Estimates for ideal, clean interfaces

We ran surrogate r2SCAN+rVV10 on Im-3m Na(110) on Fm-3m Co2MnSi(110) and found that its interfacial work of separation is 1.4 J/m2.

When Fm-3m ErSb (100) deposited on Pnma Ni3B (010) is calculated with surrogate r2SCAN+rVV10, the interfacial work of separation is 2.8 J/m2.

When F-43m AlAs(100) on I-4 ZnIn2Se4(100) is calculated with surrogate r2SCAN+rVV10, the interfacial work of separation is 2.5 J/m2.

We ran surrogate r2SCAN+rVV10 on Pm-3m Cu3Au (100) deposited on I-42m Cu2WS4 (001) (remark: this method failed a lab check: work of separation) and found that its interfacial work of separation is 1.2 J/m2.

When Fm-3m TbN (100) deposited on R-3c LaAlO3 (01-12) is calculated with surrogate r2SCAN+rVV10, the interfacial work of separation is 1.2 J/m2.

We ran surrogate r2SCAN+rVV10 on P6_3/mmc Cr2AlC (0001) deposited on P6_3/mmc SrCuAs (11-20) (remark: this method failed a lab check: work of separation) and found that its interfacial work of separation is 2.6 J/m2.

When Fm-3m HfB12 (110) deposited on Pm-3m YPt3 (110) is calculated with surrogate r2SCAN+rVV10, the interfacial work of separation is 5.2 J/m2.

We ran surrogate r2SCAN+rVV10 on P6/mmm TaB2(0001) on P63/mcm Hf5Ge3(10-10) and found that its interfacial work of separation is 4.7 J/m2.

We ran surrogate r2SCAN+rVV10 on P4_2/mnm ZnF2 (100) deposited on P4/nmm PrOI (001) and found that its interfacial work of separation is 0.3 J/m2.

When P6_3/mmc La (0001) deposited on Fm-3m Co2FeAl (110) is calculated with surrogate r2SCAN+rVV10, the interfacial work of separation is 3.1 J/m2.

We ran surrogate r2SCAN+rVV10 on Pa-3 MgTe2 (100) deposited on P4_2/mnm RuIn3 (001) and found that its interfacial work of separation is 1.6 J/m2.

We ran surrogate r2SCAN+rVV10 on Pm-3m Fe4N (110) deposited on P2_1/c LaTaO4 (001) (remark: this method failed a lab check: work of separation) and found that its interfacial work of separation is 1.5 J/m2.

When R-3 Mo3Te4 (10-11) deposited on I-42m Cu2HgSiTe4 (110) is calculated with surrogate r2SCAN+rVV10 (remark: this method failed a lab check: work of separation), the interfacial work of separation is 0.7 J/m2.

When Pm-3m NiAl (110) deposited on P-6m2 NbN (10-11) is calculated with surrogate r2SCAN+rVV10, the interfacial work of separation is 3.3 J/m2.

When P-3m1 CaI2 (0001) deposited on F-43m CuCl (110) is calculated with surrogate r2SCAN+rVV10, the interfacial work of separation is 0.2 J/m2.

When I4/mmm Pt2Si (100) deposited on P4/nmm BaZrN2 (001) is calculated with surrogate r2SCAN+rVV10 (remark: this method failed a lab check: work of separation), the interfacial work of separation is 1.2 J/m2.

We ran surrogate r2SCAN+rVV10 on Cmcm SrSn(010) on Pm-3m LuPd(110) and found that its interfacial work of separation is 1.1 J/m2.

When Fm-3m Ni(100) on P63/mmc InSe(0001) is calculated with surrogate r2SCAN+rVV10 (remark: this method failed a lab check: work of separation), the interfacial work of separation is 1.3 J/m2.

When Pnma Ni2Si (100) deposited on P6_3/m Nb3Te4 (10-10) is calculated with surrogate r2SCAN+rVV10, the interfacial work of separation is 2 J/m2.

When P-3m1 HfSe2(0001) on Pnma BiCuS2(001) is calculated with surrogate r2SCAN+rVV10, the interfacial work of separation is 0.3 J/m2.

When I4/mmm In (001) deposited on I4/mcm Ta2Ni (110) is calculated with surrogate r2SCAN+rVV10, the interfacial work of separation is 3.1 J/m2.

We ran surrogate r2SCAN+rVV10 on Im-3m Fe(110) on Fm-3m HgF2(110) (remark: this method failed a lab check: work of separation) and found that its interfacial work of separation is 2.6 J/m2.

We ran surrogate r2SCAN+rVV10 on Fm-3m Co2MnSn (111) deposited on Pnma Pt3Ge2 (001) and found that its interfacial work of separation is 3.3 J/m2.

We ran surrogate r2SCAN+rVV10 on Pmmn Ag3Sn (100) deposited on I4_1md NbP (101) and found that its interfacial work of separation is 2 J/m2.